Surrogate-model predictions for possibly hypothetical materials (not calculations):

Compound; Theory; Result
PbS(100) deposited on AlGaAs₂(001) [zincblende (100)]; ML-r²SCAN+rVV10 with HSE06 band edges; VBO (PbS − AlGaAs₂) -0.10 eV
La₂Si₂O₇(001) deposited on YPO₄(110), fit 2; ML-r²SCAN+rVV10 with HSE06 band edges; VBO (La₂Si₂O₇ − YPO₄) 0.69 eV